Estimates from a network trained on simulations.

[ML-r²SCAN] NiCo4Mn2SiP2 (space group P4/mbm): μ_0M_s = 1.003 T